Values estimated by a neural network for real and hypothetical materials

Q: What does ML-r2SCAN+rVV10 with HSE06 band edges give for R-3m Bi2Te2Se(0001) on Fd-3m CoAl2O4(100)?
A: The valence band offset E$_{v}$(Bi$_{2}$Te$_{2}$Se) − E$_{v}$(CoAl$_{2}$O$_{4}$) is 1.84 eV.

Q: What does ML-r2SCAN+rVV10 with HSE06 band edges give for ZnAl$_{2}$Se$_{4}$ (100) (I$\bar{4}$)/IrAs$_{3}$ (100) (Im$\bar{3}$)?
A: The valence band offset E$_{v}$(ZnAl$_{2}$Se$_{4}$) − E$_{v}$(IrAs$_{3}$) is -1.78 eV.

Q: What does ML-r2SCAN+rVV10 with HSE06 band edges give for CsPbBr$_{3}$ (100) (Pm$\bar{3}$m)/C (100) (Fd$\bar{3}$m)?
A: The valence band offset E$_{v}$(CsPbBr$_{3}$) − E$_{v}$(C) is 1.39 eV.

Q: What does ML-r2SCAN+rVV10 with HSE06 band edges give for NdS$_{2}$ (100) (P2$_{1}$/c)/MgO$_{2}$H$_{2}$ (0001) (P$\bar{3}$m1) (remark: 4f levels left out)?
A: The valence band offset E$_{v}$(NdS$_{2}$) − E$_{v}$(MgO$_{2}$H$_{2}$) is 0.04 eV.

Q: What does ML-r2SCAN+rVV10 with HSE06 band edges give for SrCaGe (100) (Pnma)/BaSnO$_{3}$ (100) (Pm$\bar{3}$m), lattice match 3?
A: The valence band offset E$_{v}$(SrCaGe) − E$_{v}$(BaSnO$_{3}$) is 3.16 eV.

Q: What does ML-r2SCAN+rVV10 with HSE06 band edges give for MgCl$_{2}$ (0001) (P$\bar{3}$m1)/BaCu$_{2}$O$_{2}$ (001) (I4$_{1}$/amd)?
A: The valence band offset E$_{v}$(MgCl$_{2}$) − E$_{v}$(BaCu$_{2}$O$_{2}$) is -5.12 eV.

Task: estimate the ML-r2SCAN+rVV10 with HSE06 band edges result for GaSb (110) (F$\bar{4}$3m)/LuNbO$_{4}$ (010) (C2/c).
Answer: valence band offset E$_{v}$(GaSb) − E$_{v}$(LuNbO$_{4}$) 4.13 eV

Q: What does ML-r2SCAN+rVV10 with HSE06 band edges give for P63/mmc WSe2(0001) on Fm-3m PbTe(100)?
A: The valence band offset E$_{v}$(WSe$_{2}$) − E$_{v}$(PbTe) is -0.36 eV.

Q: What does ML-r2SCAN+rVV10 with HSE06 band edges give for Sr$_{3}$SiO (100) (Pnma)/CaF$_{2}$ (111) (Fm$\bar{3}$m)?
A: The valence band offset E$_{v}$(Sr$_{3}$SiO) − E$_{v}$(CaF$_{2}$) is 7.04 eV.

Q: What does ML-r2SCAN+rVV10 with HSE06 band edges give for SiC (100) (F$\bar{4}$3m)/CaH$_{2}$ (011) (Pnma)?
A: The valence band offset E$_{v}$(SiC) − E$_{v}$(CaH$_{2}$) is 1.27 eV.

Q: What does ML-r2SCAN+rVV10 with HSE06 band edges give for the tetragonal Cu2ZnGeS4 (001)/trigonal PbSb2O6 (10-12) interface?
A: The valence band offset E$_{v}$(Cu$_{2}$ZnGeS$_{4}$) − E$_{v}$(PbSb$_{2}$O$_{6}$) is 2.08 eV.

Q: What does ML-r2SCAN+rVV10 with HSE06 band edges give for CuAlS$_{2}$ (101) (I$\bar{4}$2d)/La$_{2}$Si$_{2}$O$_{7}$ (011) (P2$_{1}$/c)?
A: The valence band offset E$_{v}$(CuAlS$_{2}$) − E$_{v}$(La$_{2}$Si$_{2}$O$_{7}$) is 1.48 eV.

Q: What does ML-r2SCAN+rVV10 with HSE06 band edges give for BiOF (001) (P4/nmm)/AlAs (111)A (F$\bar{4}$3m)?
A: The valence band offset E$_{v}$(BiOF) − E$_{v}$(AlAs) is -3.49 eV.

Q: What does ML-r2SCAN+rVV10 with HSE06 band edges give for SrSnO$_{3}$ (001) (Pnma)/GeSb$_{2}$Te$_{4}$ (0001) (R$\bar{3}$m)?
A: The valence band offset E$_{v}$(SrSnO$_{3}$) − E$_{v}$(GeSb$_{2}$Te$_{4}$) is -2.81 eV.

Task: estimate the ML-r2SCAN+rVV10 with HSE06 band edges result for I-42m Ag2BaGeS4(001) on F-43m AlSb(110).
Answer: valence band offset E$_{v}$(Ag$_{2}$BaGeS$_{4}$) − E$_{v}$(AlSb) -0.68 eV

Q: What does ML-r2SCAN+rVV10 with HSE06 band edges give for Se (10$\bar{1}$0) (P3$_{1}$21)/ZrSiO$_{4}$ (110) (I4$_{1}$/amd)?
A: The valence band offset E$_{v}$(Se) − E$_{v}$(ZrSiO$_{4}$) is 3.63 eV.

Task: estimate the ML-r2SCAN+rVV10 with HSE06 band edges result for WSe$_{2}$ (0001) (P6$_{3}$/mmc)/BaTiO$_{3}$ (100) (P4mm).
Answer: valence band offset E$_{v}$(WSe$_{2}$) − E$_{v}$(BaTiO$_{3}$) 1.97 eV

Q: What does ML-r2SCAN+rVV10 with HSE06 band edges give for Pca21 ZrO2(100) on Pm-3m KHgF3(100)?
A: The valence band offset E$_{v}$(ZrO$_{2}$) − E$_{v}$(KHgF$_{3}$) is -0.12 eV.

Q: What does ML-r2SCAN+rVV10 with HSE06 band edges give for Fm-3m Mg2Ge(111) on P4mm PbTiO3(100)?
A: The valence band offset E$_{v}$(Mg$_{2}$Ge) − E$_{v}$(PbTiO$_{3}$) is 2.74 eV.

Task: estimate the ML-r2SCAN+rVV10 with HSE06 band edges result for SrF$_{2}$ (110) (Fm$\bar{3}$m)/InOF (100) (Fddd).
Answer: valence band offset E$_{v}$(SrF$_{2}$) − E$_{v}$(InOF) -1.54 eV

Task: estimate the ML-r2SCAN+rVV10 with HSE06 band edges result for F-43m ZnTe(110) on Fm-3m GeTe(110), fit 2.
Answer: valence band offset E$_{v}$(ZnTe) − E$_{v}$(GeTe) -0.72 eV

Task: estimate the ML-r2SCAN+rVV10 with HSE06 band edges result for TiO$_{2}$ (110) (P4$_{2}$/mnm)/CuInS$_{2}$ (110) (I$\bar{4}$2d).
Answer: valence band offset E$_{v}$(TiO$_{2}$) − E$_{v}$(CuInS$_{2}$) -2.32 eV

Q: What does ML-r2SCAN+rVV10 with HSE06 band edges give for HfO$_{2}$ (010) (Pbca)/GaAs (110) (F$\bar{4}$3m)?
A: The valence band offset E$_{v}$(HfO$_{2}$) − E$_{v}$(GaAs) is -3.96 eV.

Q: What does ML-r2SCAN+rVV10 with HSE06 band edges give for Pr$_{2}$O$_{3}$ (0001) (P$\bar{3}$m1)/AlInN$_{2}$ (100) (Pmc2$_{1}$) [wurtzite (11-20)] (remark: 4f levels left out)?
A: The valence band offset E$_{v}$(Pr$_{2}$O$_{3}$) − E$_{v}$(AlInN$_{2}$) is -1.36 eV.